Estimated by a model fitted to DFT

monoclinic HfO2, Ca_Hf-Mo_Hf pair by ML-estimated HSE06 (remark: shallow levels aren't counted) => +3/+2 ionization level above the VBM 0.14 eV